Surrogate-model predictions

According to ML-r2SCAN+rVV10, P63/mmc Ti(0001) on P63/mcm Hf5Si3(0001) has an interface separation energy of 4.24 J/m^2.

At the ML-r2SCAN+rVV10 level, the hexagonal V₂AlC(0001)/cubic Ca(100) interface shows an interface separation energy of 2.14 J/m^2.

According to ML-r2SCAN+rVV10, the cubic GaAs(100)/orthorhombic Au₂O₃(110) interface has an interface separation energy of 3.89 J/m^2.

At the ML-r2SCAN+rVV10 level, the tetragonal Sn(100)/cubic ZnAl₂O₄(111) interface (remark: this method failed a lab check: work of separation) shows an interface separation energy of 1.96 J/m^2.

According to ML-r2SCAN+rVV10, Fddd TiSi2(010) on Pm-3m MgAg(110) has an interface separation energy of 1.94 J/m^2.

According to ML-r2SCAN+rVV10, Fm-3m Co2MnGe(110) on P4/mbm V3B2(201) has an interface separation energy of 5.19 J/m^2.

According to ML-r2SCAN+rVV10, the interface between Pd(001) and TiO2-terminated BaTiO₃(001) (remark: this method failed a lab check: a work of adhesion's change between two substrates) has a work of interfacial separation per unit area of 1.54 J/m^2.

At the ML-r2SCAN+rVV10 level, the tetragonal Ta₂Ni(110)/fcc Cu(110) interface shows an interface separation energy of 4.26 J/m^2.

At the ML-r2SCAN+rVV10 level, the hexagonal Ta₄AlC₃(0001)/cubic HfRu(110) interface shows an interface separation energy of 4.61 J/m^2.

At the ML-r2SCAN+rVV10 level, P6/mmm YB2(11-20) on Aem2 Ta3S2(010) shows an interface separation energy of 1.47 J/m^2.

According to ML-r2SCAN+rVV10, the cubic Fe(100)/cubic BaZrO₃(110) interface (remark: this method failed a lab check: work of separation) has an interface separation energy of 1.27 J/m^2.

According to ML-r2SCAN+rVV10, the fcc Cu(100)/columbite MgNb₂O₆(110) interface (remark: this method failed a lab check: work of separation) has an interface separation energy of 1.09 J/m^2.

According to ML-r2SCAN+rVV10, the L12 ScRh₃(100)/tetragonal Si₃Ge(110) [diamond structure (100)] interface (remark: this method failed a lab check: work of separation) has an interface separation energy of 5.08 J/m^2.

According to ML-r2SCAN+rVV10, C2/m Ti8Se3(20-1) on Pm-3m NiAl(110) has an interface separation energy of 3.43 J/m^2.

According to ML-r2SCAN+rVV10, the cubic HfC(100)/monoclinic NbSb₂(201̄) interface has an interface separation energy of 1.14 J/m^2.

At the ML-r2SCAN+rVV10 level, the interface between Zr(0001) and Pd₂Si(112̄1) (remark: this method has passed no lab check, and failed one on pairs that react) shows a work of interfacial separation per unit area of 3.86 J/m^2.

At the ML-r2SCAN+rVV10 level, the β-W(110)/orthorhombic BaMgF₄(010) interface (remark: this method failed a lab check: work of separation) shows an interface separation energy of 0.91 J/m^2.

According to ML-r2SCAN+rVV10, the tetragonal TiSb₂(110)/ε-ZnO₂H₂(010) interface (remark: this method failed a lab check: work of separation) has an interface separation energy of 1.2 J/m^2.

At the ML-r2SCAN+rVV10 level, the hexagonal Zr(0001)/perovskite NdRhO₃(100) interface (remark: this method failed a lab check: work of separation) shows an interface separation energy of 5.8 J/m^2.

According to ML-r2SCAN+rVV10, the tetragonal BiOI(001)/rhombohedral NaLuS₂(0001) interface has an interface separation energy of 0.29 J/m^2.

According to ML-r2SCAN+rVV10, Fm-3m Co2MnAl(110) on R-3m BaGeF6(11-20) (remark: this method failed a lab check: work of separation) has an interface separation energy of 0.57 J/m^2.

According to ML-r2SCAN+rVV10, the fcc Ni(110)/rhombohedral KPrS₂(101̄4) interface (remark: this method failed a lab check: work of separation) has an interface separation energy of 1.45 J/m^2.

According to ML-r2SCAN+rVV10, the hexagonal NbAu₂(112̄0)/cubic PdCu₃(100) interface has an interface separation energy of 3.8 J/m^2.

At the ML-r2SCAN+rVV10 level, the SiO₂(001) (I4̄2d)/orthorhombic InOF(011) interface shows an interface separation energy of 2.27 J/m^2.